{"compound": "CaZnPdSn2", "space_group": "P4/nmm", "method": "ML-r²SCAN", "lowest plasmon [eV]": 12.6}
{"compound": "In0.5625Ga0.4375As/InAs0.5P0.5 on GaAs(001)", "method": "ML-HSE06 + spin-orbit coupling", "estimated second layer's gap [eV]": 0.87}
{"compound": "cubic Cd3HgS4", "space_group": "P-43m", "system": "neutral mercury-site vacancy, Hg-rich", "method": "ML-r²SCAN", "change of net moment [μB]": 0.00}
{"compound": "orthorhombic C10H16Mg2O4", "space_group": "C222_1", "method": "ML-r2SCAN+rVV10 shifted to the HSE06 gap", "direct absorption at 589 nm [per μm]": 0.0}